Output of a DFT surrogate for known or invented materials (not calculations).

Co3Mo2O8(OH)2 in P-1 by ML-r²SCAN => phonon free energy at 1000 K -173 meV atom⁻¹
Cs2PtTe8Se8 in P-4b2 by ML-r2SCAN+rVV10 => phonon free energy at 1000 K -532 meV atom⁻¹
As8RuS8 in Fm-3m by ML-r²SCAN => phonon free energy at 1000 K -356 meV atom⁻¹
Cs3Be6P4Se3 in R3m by ML-r2SCAN+rVV10 => phonon free energy at 1000 K -314 meV atom⁻¹
SrMg3(CO3)4 in R32 by ML-r²SCAN => phonon free energy at 1000 K -123 meV atom⁻¹
Rb2NaY3F12 in P21/m by ML-r²SCAN => phonon free energy at 1000 K -322 meV atom⁻¹
Ca7Ti(BO3)6 in R-3 by ML-r²SCAN => phonon free energy at 1000 K -158 meV atom⁻¹
SrV2(P2O7)2 in P-1 by ML-r2SCAN+U => phonon free energy at 1000 K -146 meV atom⁻¹
Sr4FePtO8 in Cmmm by ML-r2SCAN+U => phonon free energy at 1000 K -286 meV atom⁻¹
Li2BeI4 in I-42m by ML-r2SCAN+rVV10 => phonon free energy at 1000 K -457 meV atom⁻¹
GeCoS3 in Pnma by ML-r²SCAN => phonon free energy at 1000 K -310 meV atom⁻¹
HoIr3O6 in P6422 by ML-r²SCAN => phonon free energy at 1000 K -213 meV atom⁻¹
IrAs3O9 in P-1 by ML-r²SCAN => phonon free energy at 1000 K -185 meV atom⁻¹
Ca5P4O15 in P-3c1 by ML-r²SCAN => phonon free energy at 1000 K -172 meV atom⁻¹
BaRaTaNbO7 in P-1 by ML-r²SCAN => phonon free energy at 1000 K -277 meV atom⁻¹
Ba2TiS4 in P21/c by ML-r2SCAN+rVV10 => phonon free energy at 1000 K -408 meV atom⁻¹
Sr5Nb2Sb4 in Cmce by ML-r²SCAN => phonon free energy at 1000 K -493 meV atom⁻¹
Ti3Be3Ag6Se4S8 in P-1 by ML-r2SCAN+rVV10 => phonon free energy at 1000 K -378 meV atom⁻¹
CeMg2H7 in P41212 by ML-r²SCAN => phonon free energy at 1000 K -33 meV atom⁻¹
cesium orthotitanate in P-1 by ML-r²SCAN => phonon free energy at 1000 K -426 meV atom⁻¹
NaAlTe2 in I4/mcm by ML-r2SCAN+rVV10 => phonon free energy at 1000 K -479 meV atom⁻¹
ZrAlVCo2Ge2 in Fm-3m by ML-r²SCAN => phonon free energy at 1000 K -312 meV atom⁻¹
Mg4SnO5 in I4/mmm by ML-r²SCAN => phonon free energy at 1000 K -215 meV atom⁻¹
SbB7O12 in P1 by ML-r²SCAN => phonon free energy at 1000 K -77 meV atom⁻¹